Estimates, from a fitted model

For each compound: ML-estimated melting temperature [K]; ML-estimated enthalpy of formation from the elements [eV/atom]; ML-estimated volume per atom [Å³]; ML-estimated thermal conductivity [W m⁻¹ K⁻¹]; ML-estimated bulk modulus [gigapascals]
Nb2BBr13, 470 -0.9 31 0.76 9.9
Ag<sub>2</sub>GeHgS<sub>4</sub>, 1100 -0.30 23 0.51 55
GaO<sub>2</sub>Tl, 1200 -1.6 15.9 2.6 67
SrTb<sub>2</sub>SeS<sub>3</sub>, 1900 -2.4 25 1.7 65
CaMnCrSi<sub>7</sub>, 1500 -0.31 14.4 5.4 120
Y<sub>5</sub>Co<sub>2</sub>, 1100 -0.16 26 1.4 49.1
Au<sub>2</sub>I<sub>3</sub>Br<sub>3</sub>, 460 -0.15 34 0.62 14.4
K3CeBr6, 910 -2.1 37 0.74 15.3
tetragonal CoTeRh<sub>2</sub> (I4/mmm), 1400 -0.20 15.1 20 142
Ge3TiO8, 1500 -2.3 9.9 7.6 207
monoclinic BaC<sub>2</sub>(OF)<sub>2</sub> (C2/c), 750 -2.2 14.3 1.9 29.1
RbGeF<sub>3</sub>, 550 -2.6 19.5 1.2 14.7
Tl<sub>2</sub>TcCl<sub>6</sub>, 770 -1.1 26 0.70 21.7
WAs<sub>2</sub>O<sub>7</sub>, 970 -1.7 13.9 2.7 42.3
monoclinic PdCl<sub>4</sub> (C2/c), 390 -0.40 24 3.2 15.4
KHgCl<sub>3</sub>, 570 -1.4 28 0.51 20.9
Re<sub>3</sub>Pt<sub>5</sub>, 2300 -0.14 14.7 47 314
Tm<sub>2</sub>GeO<sub>5</sub>, 2100 -3.3 13.5 3.8 104
Li<sub>2</sub>MnMoWO<sub>8</sub>, 1200 -2.3 11.3 2.0 92
Na<sub>2</sub>PPd<sub>3</sub>S<sub>6</sub>, 970 -0.66 21 1.7 38.0
Ca<sub>2</sub>NCl, 1800 -1.8 19.1 4.8 66
ZrTa<sub>2</sub>, 2400 -0.05 20 16 143
BPd, 1500 -0.20 10.3 40 209
LuAlPt, 2000 -1.2 18.6 19 130